ML-r2SCAN predicts that Rh and Ru on each other's sites in MnRuRhCu [F-43m] (charge: 0) has a ΔE for site exchange of a nearby atom pair of -0.25 eV.

ML-r2SCAN gives Y and Cd on each other's sites in Y2CdGe2 [P4/mbm] (charge: 0) a ΔE for site exchange of a nearby atom pair of 2.04 eV.

ML-r2SCAN gives Sc and Pd on each other's sites in Pd2Sc3 [P-3m1] (charge: 0) a ΔE for site exchange of a nearby atom pair of 2.00 eV.

ML-r2SCAN predicts that Fe/W site exchange in Fe₃W [P6̄m2] (charge: 0) has a ΔE for site exchange of a nearby atom pair of -0.35 eV.

ML-r2SCAN predicts that Ni/Fe site exchange in RhNi₃Fe [P1] (charge: 0) has a ΔE for site exchange of a nearby atom pair of -0.04 eV.

ML-r2SCAN gives Si/Ti site exchange in TiSiSe₄ [Cmmm] (charge: 0) a ΔE for site exchange of a nearby atom pair of 1.35 eV.

ML-r2SCAN gives C/S site exchange in Sc₂C₃S₆ [R3̄c] (charge: 0) a ΔE for site exchange of a nearby atom pair of 3.84 eV.

ML-r2SCAN predicts that Ru/N site exchange in Ru₃N [I4̄] (charge: 0) has a ΔE for site exchange of a nearby atom pair of 3.15 eV.